crystal; space group; method; r2SCAN-calculated gap including spin-orbit effects [eV]
Tl21Zn4Hg3Br32; Fm-3m; ML-r2SCAN with spin–orbit coupling; 0.63